Machine-learning estimates, not calculations

We ran estimated r²SCAN+rVV10 on cubic hafnium nitride (100) grown on tetragonal Ba2OTe(001) (remark: this method failed a lab check: work of separation) and found that its work of interfacial separation is 0.6 J m-2.
When orthorhombic Y3Ge5(001) grown on cubic ScPd3(100) is calculated with estimated r²SCAN+rVV10, the work of interfacial separation is 3.7 J m-2.